compound	symmetry	method	result
triclinic Li<sub>2</sub>CdGeBr<sub>6</sub>	P1	ML-r2SCAN+rVV10 shifted to the HSE06 gap	direct absorption coefficient at 589 nm 0.0 per μm
rhombohedral AuScS<sub>2</sub>	R-3m	ML-r2SCAN+rVV10 shifted to the HSE06 gap	index of refraction at 589 nm for light polarized perpendicular to the c-axis 2.63